compound	space group	case	method	remark	result
BeInAlSiS6	P31	-	ML-r2SCAN+rVV10	without LO-TO splitting	highest-frequency Γ mode without LO–TO splitting 636 cm-1
W23Rh48Ge	Pm	-	ML-r2SCAN	-	plasma frequency 2.86 eV
interface of HgS with GaAs, strained to InP (110)	-	-	ML-HSE06 + spin-orbit coupling	this method failed a lab check	valence band discontinuity ΔEv (positive if higher in HgS) -0.65 eV
hexagonal Ru (10-11) with an α-Ga (001) overlayer	-	-	ML-r2SCAN+rVV10	this method failed a lab check	work of separation (WoS) 4.09 J m-2
Mg3Ti2O7	Cmc21	Al on the Mg site (Al_Mg), growth conditions most conducive to defect formation	ML-r2SCAN with HSE06 band edges	further charges may be stable	formation energy (EF = Eg/2) -1.35 eV
amorphous Ti17Te58S25	-	-	ML-r2SCAN+rVV10	a learned potential made the glass	Young's modulus E 23.9 GPa
interface of β-Al1.25In0.5Ga0.25O3 with β-Al1.5Ga0.5O3, strained to β-Al1.5In0.5O3 (010)	-	-	an ML model of a dielectric-dependent hybrid + spin-orbit coupling	this method failed a lab check	conduction band discontinuity ΔEc (positive if higher in β-Al1.5Ga0.5O3) 1.11 eV
amorphous 78.8TeO2·9.1Sc2O3·8.5Bi2O3·3.6Y2O3	-	-	ML-r2SCAN with HSE06's shift	a learned potential made the glass; this method failed a lab check	predicted Tauc band gap 3.68 eV
ZrSiTe/monolayer GaTe contact	-	-	ML-r2SCAN+rVV10	-	work per unit area to rigidly separate the interface 0.24 J m-2
Al (100)/monolayer PtS2 contact	-	-	ML-r2SCAN+rVV10 with HSE06 band edges	this method failed a lab check	Ec − EF at the interface 1.09 eV
tetragonal PdSe (110) covered by hexagonal Ru (0001)	-	-	ML-r2SCAN+rVV10 with HSE06 band edges	this method failed a lab check	Ec − EF at the interface 0.05 eV
TiGeVO6	P-421m	-	ML-r2SCAN+U and HSE06	-	static dielectric constant ε0 74
Li3Sc3ZrS8	R-3m	(10-14) surface, from the bulk band edges	ML-HSE06	-	ionisation energy 6.10 eV
P	R-3m	barium dissolved at low concentration	ML-r2SCAN+rVV10	-	enthalpy of dissolution of the solute from its elemental form 1.00 eV
Hf11MoN16	P-4	(210) surface	ML-r2SCAN	-	ionisation energy 3.77 eV
MgSbO2Cl	P21/m	interstitial O diffusion, path: the easiest	ML-r2SCAN on a learned potential's paths	-	activation barrier for hopping 0.64 eV
amorphous 46.2ZnO·18.3Ga2O3·35.5SiO2	-	-	ML-r2SCAN+rVV10	a learned potential made the glass	energy of formation from the elements -2.20 eV per atom
Zr3TlInB4	P-1	-	ML-PBEsol	-	predicted energy gap 0.00 eV
trigonal MgBr2 (0001) with a hexagonal LaBr3 (11-20) overlayer	-	-	ML-r2SCAN+rVV10	this method failed a lab check	work of separation (WoS) 0.13 J m-2
trirutile ZnSb2O6 (100) covered by hexagonal Ta5N6 (10-10)	-	-	ML-r2SCAN+rVV10 with HSE06 band edges	this method failed a lab check	Ec − EF at the interface -0.51 eV
La2Rh4P3	P-62m	-	ML-r2SCAN	-	K0 153 GPa
Ba3Ca4Si5Te3	C2/c	neutral vacancy on the Ba sublattice (V_Ba), barium chemical potential at its upper limit	ML-r2SCAN+rVV10	-	defect formation energy 3.37 eV
tetragonal MgSiAs2 (110) covered by hexagonal Hf (0001)	-	-	ML-r2SCAN+rVV10 with HSE06 band edges	this method failed a lab check	Ec − EF at the interface 0.50 eV
Bi5Au5Zn2	C2/m	(31-3) surface	ML-r2SCAN	-	specific surface energy 0.46 J m-2